Machine-learning estimates, not calculations

| Formula | Theory | Remark | Interfacial work of separation [J m-2] |
|---|---|---|---|
| film of Lu2O3 (100) (Ia-3) on OsAl2 (001) (I4/mmm) | ML-r²SCAN+rVV10 | - | 1.51 |
| film of CuAl2 (101) (I4/mcm) on CaMoO4 (101) (I41/a) | ML-r²SCAN+rVV10 | this method failed a lab check: work of separation | 0.8 |
| film of LiAlGe (110) (F-43m) on Ca3WO6 (001) (P21/c) | ML-r²SCAN+rVV10 | - | 1.23 |
| I4/mmm SrO2(001) on P-3m1 CaMg2N2(0001) | ML-r²SCAN+rVV10 | - | 0.69 |
| V (110)/C-terminated WC (0001) (tungsten carbide structure) | ML-r²SCAN+rVV10 | this method has passed no lab check, and failed one on pairs that react | 9.37 |
| film of Ni2Si (101) (Pnma) on PtSb (10-10) (P63/mmc) | ML-r²SCAN+rVV10 | - | 2.06 |
| film of Al (111) (Fm-3m) on Ge (110) (Fd-3m) | ML-r²SCAN+rVV10 | this method failed a lab check: work of separation | 1.6 |
| Fm-3m Ir(100) on I4/mmm Ca4Sb2O(001) | ML-r²SCAN+rVV10 | this method failed a lab check: work of separation | 2.13 |
| Re (0001)/ZrO2 (100) (polar orthorhombic hafnia structure) | ML-r²SCAN+rVV10 | this method failed a lab check: a work of adhesion's change between two substrates | 1.82 |
| P-3m1 SrMg2N2(0001) on Fm-3m ThO2(111) | ML-r²SCAN+rVV10 | - | 0.82 |
| film of NdS (100) (Fm-3m) on Sn (101) (I41/amd) | ML-r²SCAN+rVV10 | - | 1.08 |
| film of YGe (001) (Cmcm) on CoSn2 (100) (I4/mcm) | ML-r²SCAN+rVV10 | - | 1.57 |